# Output of a DFT surrogate for possibly hypothetical materials

crystal	space group	theory	unscreened plasma energy of free electrons [eV]
Hf₂VB₄	No. 71	ML-r²SCAN	3.69
La₆Sb₃P₂Te	No. 12	ML-r2SCAN+rVV10	2.61
Ti6Nb5Rh	Immm	ML-r²SCAN	4.47
TiWS₄	No. 35	ML-r2SCAN+rVV10	1.64
Cr₂Pd₈Ge	No. 71	ML-r²SCAN	2.84
Al3Nb2	R-3m	ML-r²SCAN	4.38
Zr₄AlSbN₂	No. 187	ML-r²SCAN	4.09
NbV₂SSe₂	No. 11	ML-r2SCAN+rVV10	1.51
Y₆Se₂Pd	No. 71	ML-r²SCAN	1.81
Mg₂Ir₅SiB₂	No. 127	ML-r²SCAN	3.83
Ir₂Ag₃In₈	No. 12	ML-r²SCAN	4.48
Y₈NAs₃S₃	No. 166	ML-r²SCAN	2.90
Sr₂ZnSi₅	No. 63	ML-r²SCAN	3.36
NiAsSe₄	No. 71	ML-r2SCAN+rVV10	3.11
NiPd2	P4/mmm	ML-r²SCAN	6.63
TiSb2Se	C2/m	ML-r²SCAN	3.67
Cu3SnSeS3	Cm	ML-r²SCAN	2.96
Ba₂RhZnN	No. 123	ML-r²SCAN	4.08
Pd2Sb	I4/mmm	ML-r²SCAN	6.88
MgRh₄Cu	No. 38	ML-r²SCAN	4.79
Pd3Te2	C2/c	ML-r²SCAN	3.75
La₃TiY₅	No. 193	ML-r2SCAN+rVV10	2.01
Ni₃FeS₄	No. 215	ML-r²SCAN	2.79
ZrNbSe₄	No. 12	ML-r2SCAN+rVV10	3.26
AuTi₃Sb₂	No. 71	ML-r2SCAN+rVV10	2.59
Mo₅Mn₅Si₆	No. 38	ML-r²SCAN	1.95
NiAgSe₂	No. 164	ML-r²SCAN	3.74
Cu3GeS	Pmc21	ML-r²SCAN	3.94
NiCaZn	No. 15	ML-r²SCAN	4.05
ZrFe2Cu	Cmcm	ML-r²SCAN	3.36
Nb₄Cr₃Ru	No. 47	ML-r²SCAN	5.57
Ba₃Fe₅Cu₄Ge₃	No. 189	ML-r²SCAN	2.10